ML-r2SCAN gives amorphous 64.2ZrO₂-23.5Na₂O-12.3MgO (mol%) (remark: a learned potential made the glass) a DC dielectric constant of 16.0.